# Output of a DFT surrogate for known or invented materials (not simulated directly)

tetragonal MoO<sub>2</sub> (001) grown on AlAsO<sub>4</sub> (01-12) by ML-r2SCAN+rVV10 (remark: this method failed a lab check) => separation work 1.9 J m⁻²
Ba2MgPd2 [C2/c], (11-1) surface by ML-DFT (r2SCAN) => work function 2.3 eV
amorphous As53Mg29La10Ti8 oxynitride with 23% N by ML-hybrid DFT (HSE06) (remark: a learned potential made the glass) => estimated bandgap energy with band tails included 3.6 eV
Bi [R-3m, rhombohedral], Ag at infinite dilution by ML-r2SCAN+rVV10 => heat of solution ΔH<sub>sol</sub> from the pure element 1.1 eV
In<sub>0.8125</sub>Ga<sub>0.1875</sub>As<sub>0.75</sub>Sb<sub>0.25</sub>/AlAs<sub>1−x</sub>Sb<sub>x</sub> (x = 0.9375) on In<sub>0.1875</sub>Al<sub>0.125</sub>Ga<sub>0.6875</sub>As(110) by ML-HSE06 with spin–orbit coupling (remark: this method failed a lab check) => barrier height for holes going from In<sub>0.8125</sub>Ga<sub>0.1875</sub>As<sub>0.75</sub>Sb<sub>0.25</sub> to AlAs<sub>0.0625</sub>Sb<sub>0.9375</sub> 0.0 eV
Cu (111)/BaO (001) by ML-r2SCAN+rVV10 with HSE06 band edges => electron injection barrier 1.7 eV
OsO2 on Si(111) by ML-r2SCAN with HSE06 band edges (remark: this method failed a lab check) => electron injection barrier 0.4 eV
crystalline HfLu–HfSiO<sub>4</sub> interface by ML-DFT (r2SCAN) (remark: a learned potential made the glass) => unrelaxed work of adhesion 3.6 J m⁻²